Values estimated by a neural network for possibly hypothetical materials (not calculations):

* InAlN2 (space group Pmc21), Mg on In's site: ML-HSE06 hybrid DFT (remark: further charges may be stable) acceptor ionization energy (−/0) 0.37 eV
* HgP2 (space group P4_32_12), oxygen atom occupying a phosphorus lattice site: ML-r2SCAN with HSE06 band edges (remark: further charges may be stable) acceptor ionization energy (−/0) 0.95 eV
* Ba6PtGe2 (space group C2/m): ML-r2SCAN+rVV10 plasma frequency ωp 1.41 eV
* a-HfO2 with a crystalline MoAlN2 overlayer, with 4.5 O/nm² at the interface: ML-r2SCAN meta-GGA (remark: a learned potential made the glass; this method failed a lab check) eWF 4.69 eV
* hexagonal AlN(11-20) grown on hexagonal CuI(0001)A: ML-r2SCAN+rVV10 with HSE06 band edges valence band offset (film relative to the substrate) -1.79 eV
* KBaSb (space group P6_3/mmc): ML-r2SCAN+rVV10 hole effective mass mh* 0.40 m₀
* bcc Na(111) deposited on cubic Ag2O(110): ML-r2SCAN+rVV10 (remark: this method failed a lab check) work of separation (WoS) 2.16 J/m²
* C15H13BrN2O (space group P2_1): ML-r2SCAN meta-GGA static εr 3.95
* Ca3Th2Mg4Rh4C4 (space group P-3m1): ML-r2SCAN meta-GGA plasma frequency ωp 3.67 eV
* NaTaO3(010) covered by Cu(111): ML-r2SCAN+rVV10 with HSE06 band edges electron Schottky barrier 0.60 eV
* Fe (space group Im-3m), dilute Ga solute: ML-r2SCAN meta-GGA enthalpy of dissolution of the solute from its elemental form -0.40 eV
* CaZn2TeO6 (space group R3): ML-r2SCAN meta-GGA high-frequency dielectric constant 3.85